Estimated by a model fitted to DFT

## Pm-3m Cu3Au(100) on P42/nmc HfO2(100)
ML-r²SCAN+rVV10 results
remark: this method failed a lab check: work of separation
work of separation: 1.43 J/m²

## SnO2 (100) [P42/mnm]/Bi2Al4O9 (010) [Pbam]
ML-r²SCAN+rVV10 results
work of separation: 0.31 J/m²

## IrO2 (110) [P42/mnm]/CaTi2O4 (001) [Cmcm]
ML-r²SCAN+rVV10 results
work of separation: 2.65 J/m²

## YSi2 (10-10) [P6/mmm]/Pt (111) [Fm-3m]
ML-r²SCAN+rVV10 results
work of separation: 4.17 J/m²

## LaH2 (111) [Fm-3m]/4H SiC (0001)B
ML-r²SCAN+rVV10 results
remark: this method failed a lab check: work of separation
work of separation: 3.09 J/m²

## P-3m1 HfS2(0001) on Fd-3m C(111)
ML-r²SCAN+rVV10 results
work of separation: 2.11 J/m²

## Co (10-10) [P63/mmc]/Ta2AlC (0001) [P63/mmc]
ML-r²SCAN+rVV10 results
work of separation: 4.99 J/m²

## Co (111) [Fm-3m]/SrWO4 (001) [I41/a]
ML-r²SCAN+rVV10 results
remark: this method failed a lab check: work of separation
work of separation: 0.88 J/m²

## Au (111) [Fm-3m]/Ag2SO4 (001) [Fddd]
ML-r²SCAN+rVV10 results
remark: this method failed a lab check: work of separation
work of separation: 0.98 J/m²

## MoB (001) [I41/amd]/MoS2 (0001) [P63/mmc]
ML-r²SCAN+rVV10 results
remark: this method failed a lab check: work of separation
work of separation: 0.71 J/m²

## Rb2S (110) [Fm-3m]/NdRhO3 (100) [Pnma]
ML-r²SCAN+rVV10 results
work of separation: 1.32 J/m²

## Ta5N6 (0001) [P63/mcm]/Sb (0001) [R-3m]
ML-r²SCAN+rVV10 results
work of separation: 1.71 J/m²

## Fd-3m ZrW2(111) on P42/mnm RuO2(101)
ML-r²SCAN+rVV10 results
work of separation: 5.5 J/m²

## Pm-3m LuPd(110) on I4/mmm Pt2Si(101)
ML-r²SCAN+rVV10 results
work of separation: 3.23 J/m²

## Pt (111) [Fm-3m]/BaSnO3 (110) [Pm-3m]
ML-r²SCAN+rVV10 results
remark: this method failed a lab check: work of separation
work of separation: 1.59 J/m²

## I-4 Cu2ZnGeTe4(001) on I4/mcm Ba3TiS5(001)
ML-r²SCAN+rVV10 results
work of separation: 1.13 J/m²